Estimates, from a fitted model

# ML-estimated thermal conductivity [W m⁻¹ K⁻¹]; ML-estimated modulus of rigidity [GPa]; ML-estimated bulk modulus [gigapascals]
Ni2P7Rh12, 11 72 220
MgGeAs2, 8 27.4 63
Sc4MnGa2Sn4S18, 1.5 25.4 55
BeAg2SnO4, 2.4 29.9 120
P6Pb6O17, 1.6 24.4 49
Yb3GaO6, 4.2 68 160
CdSmAgTe3, 0.63 18.1 38
RbSrF3 (Pm-3m), 2.3 21.9 43
ScInO3 (Pnma), 6.7 78 180
Mo2C0.98Si0.02, 22 143 310
YbGdSe3, 1.1 29.5 67
CuSi0.94Cr0.06F6 (R-3), 3.4 27.3 25
NiInS, 12 41.8 80
AlTlS2, 1.1 16.3 33
Na2Mo2O7 (P-1), 2.1 23.0 44
Ge2Sn, 12 36.2 64
InGe5P2, 4.1 36.7 63
Gd2.9Pb0.1Fe5O12, 4.1 69 160
FeOBr, 6.9 18.7 33
ZnSnP0.2As1.8, 2.7 33.5 63
ZrPbSe3, 0.9 18.4 35
K2LiBiCl6, 0.51 9.6 20
BaIn2GeS6, 0.8 19.1 38
Pr0.03Nd0.97P0.94, 3.6 52 90